Estimated by a model fitted to DFT

Crystal; Functional; Remark; Separation work [J/m^2]
P6_3/mmc NiAs(10-11) on R32 Ni3Se2(10-11); ML-predicted r2SCAN+rVV10; -; 1.5
P-62m TaN(11-20) on Fm-3m HoS(100); ML-predicted r2SCAN+rVV10; -; 1.9
P6_3/mcm Ti5Si3(0001) on P4_2/mnm MoO2(100); ML-predicted r2SCAN+rVV10; -; 2.9
F-43m ZnSe(110) on Fm-3m CrN(100); ML-predicted r2SCAN+rVV10; -; 0.7
P-62m TaN(11-20) on Im-3m Mo(100); ML-predicted r2SCAN+rVV10; -; 3.9
Pnma CoB(110) on Cmcm Pd3Te2(010); ML-predicted r2SCAN+rVV10; -; 2.7
Fm-3m TiN(100) on P-43n Ag3PO4(100); ML-predicted r2SCAN+rVV10; this method failed a lab check: work of separation; 1.8
I4/mmm In(110) on R-3m CuRhO2(01-12); ML-predicted r2SCAN+rVV10; this method failed a lab check: work of separation; 1.7